Surrogate-model predictions

According to ML-predicted r²SCAN+rVV10, cubic TaN(100)/OsAl$_{2}$(101) (remark: this method failed a lab check: work of separation) has a work of interfacial separation of 3.41 J m-2.

At the ML-predicted r²SCAN+rVV10 level, LaSF(101)/Ba$_{2}$MgWO$_{6}$(100) shows a work of interfacial separation of 1.09 J m-2.

At the ML-predicted r²SCAN+rVV10 level, CoSn(10$\bar{1}$0)/Y$_{5}$Si$_{3}$(10$\bar{1}$0) shows a work of interfacial separation of 2.79 J m-2.

At the ML-predicted r²SCAN+rVV10 level, Pbcn W2C(010) on I-42d CuGaSe2(101) (remark: this method failed a lab check: work of separation) shows a work of interfacial separation of 2.41 J m-2.

At the ML-predicted r²SCAN+rVV10 level, Pb(100)/TaMoN(001) shows a work of interfacial separation of 1.13 J m-2.

At the ML-predicted r²SCAN+rVV10 level, Fm-3m Li2S(110) on Pnnm OsAs2(010) shows a work of interfacial separation of 1.05 J m-2.

According to ML-predicted r²SCAN+rVV10, Fm-3m YB12(100) on P-3m1 AgScSe2(10-14) (remark: this method failed a lab check: work of separation) has a work of interfacial separation of 1.13 J m-2.

According to ML-predicted r²SCAN+rVV10, Pt3Sn(111) on Mo-ended Mo3Si(001) (A15 structure) (remark: this method has passed no lab check, and failed one on pairs that react) has a work of separation (WoS) of 3.6 J m-2.

At the ML-predicted r²SCAN+rVV10 level, P63/mmc Li3P(10-10) on P-3m1 SnSe2(0001) shows a work of interfacial separation of 0.38 J m-2.

At the ML-predicted r²SCAN+rVV10 level, Pd$_{3}$S(111)/SnO$_{2}$(100) (remark: this method failed a lab check: work of separation) shows a work of interfacial separation of 1.15 J m-2.

According to ML-predicted r²SCAN+rVV10, ZrMo$_{2}$(111)/CoSi$_{2}$(110) has a work of interfacial separation of 4.57 J m-2.

At the ML-predicted r²SCAN+rVV10 level, Al(001) on top of NbSi$_{2}$(11$\bar{2}$1) (remark: this method has passed no lab check, and failed one on pairs that react) shows a work of separation (WoS) of 2.58 J m-2.

At the ML-predicted r²SCAN+rVV10 level, GaF$_{3}$(10$\bar{1}$4)/Al$_{2}$TiO$_{5}$(010) shows a work of interfacial separation of 1.48 J m-2.

According to ML-predicted r²SCAN+rVV10, Pm-3m HoTl(110) on Fm-3m ThN(100) has a work of interfacial separation of 1.85 J m-2.

At the ML-predicted r²SCAN+rVV10 level, MoP(10$\bar{1}$1)/TaRu(111) shows a work of interfacial separation of 4.26 J m-2.

At the ML-predicted r²SCAN+rVV10 level, ThGe(100)/WS$_{2}$(0001) (remark: this method failed a lab check: work of separation) shows a work of interfacial separation of 0.55 J m-2.

At the ML-predicted r²SCAN+rVV10 level, Cr$_{2}$AlC(10$\bar{1}$0)/fcc Co(100) shows a work of interfacial separation of 2.87 J m-2.

At the ML-predicted r²SCAN+rVV10 level, NbB(111)/BAs(110) (remark: this method failed a lab check: work of separation) shows a work of interfacial separation of 2.66 J m-2.

According to ML-predicted r²SCAN+rVV10, Sr(111) on VC(110) (rock salt structure) (remark: this method has passed no lab check, and failed one on pairs that react) has a work of separation (WoS) of 2.63 J m-2.

According to ML-predicted r²SCAN+rVV10, Nd(0001)/YbIn(111) has a work of interfacial separation of 1.86 J m-2.

According to ML-predicted r²SCAN+rVV10, FePt(001)/SrNbO$_{3}$(101) has a work of interfacial separation of 2.99 J m-2.

At the ML-predicted r²SCAN+rVV10 level, Li(110) on top of Al-terminated LiAlO$_{2}$(101) (remark: this method failed a lab check: a work of adhesion's change between two substrates) shows a work of separation (WoS) of 1.98 J m-2.

At the ML-predicted r²SCAN+rVV10 level, P42/mnm V8N(100) on Pm-3m BaSnO3(100) (remark: this method failed a lab check: work of separation) shows a work of interfacial separation of 3.68 J m-2.

At the ML-predicted r²SCAN+rVV10 level, Ba$_{2}$ZrS$_{4}$(001)/SiO$_{2}$(001) [I$\bar{4}$2d] shows a work of interfacial separation of 1.87 J m-2.